Approximate values: calculated results with some random noise added.

Note that the approximate PBE0 (+4/+3) defect level above the top of the valence band for the (Zn_Ga–N_O) defect complex in InGaZnO4 (No. 10, atomically ordered alloy) (remark: the host may rearrange around N_O–Zn_Ga(+4); N_O–Zn_Ga(+4) may not be converged; N_O–Zn_Ga(+3) may not be converged) is 0.91 eV.
Applied to the 6H-SiC (000-1)–MoRh3 interface (remark: this method failed its lab check), approximate r2SCAN with HSE06 band edges gives the Schottky barrier Φp as 1.42 eV.
The VBO (MgS0.875Te0.125 − Cd0.875Mg0.125S0.8125Te0.1875) obtained with approximate HSE06 with spin–orbit coupling for the junction between MgS1−xTex (x = 0.125) and Cd0.875Mg0.125S0.8125Te0.1875 (substrate: InP(001)) is about -0.39 eV.
The approximate PBE0 functional places the (0/-1) defect level above the top of the valence band for the (Zr_Y–Si_Y) defect complex in cubic Y2O3 at about 4.96 eV.
For Ge_Si in β-Si3N4, the metastable (0/-1) defect level above the top of the valence band expected from approximate DFT-r2SCAN is 4.70 eV.
With exchange and correlation described by approximate DFT-HSE06, the ΔEm ([1 2 -1] direction) for diffusion of interstitial tungsten in rhombohedral LaAlO3 (q=+2, unpaired electrons: 2) (remark: If the spin changes on the way, to 0 unpaired electrons, the barrier in r2SCAN could be as low as 1.05 eV, or lower if opposite spins part; If the spin changes on the way, to 0 unpaired electrons, the barrier in HSE06 could be as low as 1.02 eV, or lower if opposite spins part) is about 1.4 eV.
The table lists the approximate DFT-r2SCAN interfacial segregation energy (Si bulk reference) for Be substituting for Ge or Si at the Si0.75Ge0.25/Si(001) heterointerface (0.84×10¹⁴/cm²) (remark: the alloy is an ordered stand-in) as -0.33 eV.
Note that the approximate DFT-r2SCAN migration barrier for 3D diffusion for diffusion of interstitial zinc in diamond-cubic Ge (q=+2) is about 0.11 eV.
The predicted metastable (-1/-2) defect level above the top of the valence band for the (Sr_Hf–Ga_Hf) defect complex in HfZrO4 (No. 7, atomically ordered alloy) (remark: the host may rearrange around Ga_Hf–Sr_Hf(-1)), using approximate DFT-HSE06, is about 2.2 eV.
Question: For the BaSe (100) [Fm-3m]/SiO2 (001) [I-42d] interface, what is the VBO (BaSe − SiO2) in approximate r2SCAN+rVV10 with HSE06 band edges? Answer: 3.50 eV.
When the interface between Ir3Ta and a-SiO2 (remark: a learned potential made the glass) is treated with approximate DFT-r2SCAN, the W_sep (unrelaxed) is about 1.05 J/m^2.
System: the (Zr_Si–Ga_Si) defect complex in α-quartz SiO2; functional: approximate DFT-HSE06; binding energy (neutral pair from neutral constituents, positive = bound): 0.0 eV.
Q: What is the approximate DFT-HSE06 binding energy (C_O[-2] + H_i[-1] -> (C_O–H_i)[-3], positive = bound) for the (H_i–C_O) defect complex in m-HfO2? A: -0.3 eV.
With exchange and correlation described by approximate DFT-r2SCAN, the E_rel (lowest found at r = 2.52 Å, q = +1, zero at the nearest pair) for Ge on C's site next to P on C's site in C (Fd-3m) is -2.10 eV.
Entry for v_Nb-mediated Ag_Nb diffusion in bcc Nb: approximate DFT-r2SCAN solute-vacancy binding energy (positive when binding is favorable) = 0.24 eV.
